KIn<sub>3</sub>Sn<sub>4</sub>F<sub>16</sub> [C2/c] was studied in ML-r2SCAN+U shifted to the HSE06 gap, where its direct absorption coefficient at 589 nm equals 0.0 per μm.

Within ML-r2SCAN+rVV10, CoPtIn<sub>2</sub>Se<sub>6</sub> [P-3m1] is found to have a J<sub>s</sub> of 0.020 T.

Within ML-r2SCAN with HSE06 band edges, ScRh in contact with GaN (0001) (remark: this method failed a lab check) is found to have a hole Schottky barrier of 2.42 eV.

Within ML-r2SCAN, TaPdY [Pnma] is found to have a 633 nm reflectance of 55.2 %.